Crystal; Symmetry; Case; Functional; Remark; Formation energy for E_F in the middle of the band gap [eV]
dipotassium carbonate; C2/c, monoclinic; strontium substituting for potassium, in the growth that favours it most; ML-r²SCAN with HSE06 band edges; further charges may be stable; -0.2
WMoO6; Amm2; Ta on Mo's site, in the growth that favours it most; ML-r²SCAN with HSE06 band edges; further charges may be stable; 1.6